Surrogate-model predictions for real and hypothetical materials (not simulated directly)

At the ML-r2SCAN+rVV10 with HSE06 band edges level, Fm-3m LiF(100) on R-3 Ba2BiSbO6(10-14), fit 2 shows a valence band discontinuity ΔE_v (positive if higher in LiF) of -4.07 eV.